Surrogate-model predictions

| Crystal | Method | Remark | Separation work [J/m^2] |
|---|---|---|---|
| P6₃/mcm Hf₅Al₃N(101̄0)/Fm3̄m NbN(100) junction | surrogate r2SCAN+rVV10 | - | 2.5 |
| Im3̄m Nb(110)/Fm3̄m YB₁₂(110) junction | surrogate r2SCAN+rVV10 | - | 4.8 |
| Pbam PbZrO3(001) on R-3m CuAlO2(01-12) | surrogate r2SCAN+rVV10 | - | 1.8 |
| P4/mmm FeNi(001)/Pm3̄n Mo₃Si(110) junction | surrogate r2SCAN+rVV10 | - | 5 |
| C2/m Ga₄GeO₈(001)/F4̄3m CdS(100) junction | surrogate r2SCAN+rVV10 | - | 0.6 |
| P-3m1 TiSe2(0001) on Pnma Ni2Ge(100) | surrogate r2SCAN+rVV10 | - | 1 |
| P-3m1 TiS2(0001) on P63mc AlN(10-10) | surrogate r2SCAN+rVV10 | - | 0.8 |
| Fm3̄m AgBr(100)/Immm Li₂PdO₂(001) junction | surrogate r2SCAN+rVV10 | - | 0.4 |
| P6₃/mmc Hf(101̄0)/R3̄m PtTe(0001) junction | surrogate r2SCAN+rVV10 | - | 2.3 |
| Fm3̄m CoSi₂(110)/I4̄2d ZnGeP₂(110) junction | surrogate r2SCAN+rVV10 | this method failed a lab check: work of separation | 2.2 |
| Fm3̄m NiSi₂(110)/Pbam Ca₂SnO₄(101) junction | surrogate r2SCAN+rVV10 | this method failed a lab check: work of separation | 1.5 |
| Fm-3m Cu(100) on Cmcm CrB(111) | surrogate r2SCAN+rVV10 | - | 3.7 |
| Pnma Ni₃B(010)/Im3̄m V(110) junction | surrogate r2SCAN+rVV10 | - | 5.7 |
| P63/mmc NiSb(10-10) on P63/mmc Ti(10-11) | surrogate r2SCAN+rVV10 | - | 3.2 |
| Pm3̄n Cr₃Si(111)/P3̄m1 SrMg₂Sb₂(0001) junction | surrogate r2SCAN+rVV10 | this method failed a lab check: work of separation | 2 |
| I4/mmm In(101)/I4/mcm TlInSe₂(110) junction | surrogate r2SCAN+rVV10 | this method failed a lab check: work of separation | 0.6 |